Surrogate-model predictions for materials that may not exist (not calculations):

## Pd<sub>2</sub>B deposited on InAlAs<sub>2</sub> (110)
ML-r²SCAN with HSE06 band edges results
remark: this method failed a lab check
φ<sub>Bn</sub>: 0.6 eV

## AgTlS<sub>2</sub> (space group Pna2<sub>1</sub>), native Tl interstitial (Tl<sub>i</sub>)
ML-HSE06 results
remark: further charges may be stable
E(0/+1) - E<sub>VBM</sub>: 0.7 eV

## Li(110) on TiO2(101) (rutile structure)
ML-r²SCAN+rVV10 with HSE06 band edges results
φ<sub>Bn</sub>: 0.2 eV

## (0 1 0) Eu<sub>3</sub>Si<sub>4</sub>P<sub>6</sub> surface (space group P2<sub>1</sub>/m)
ML-r²SCAN+rVV10 results
surface formation energy: 0.9 J/m^2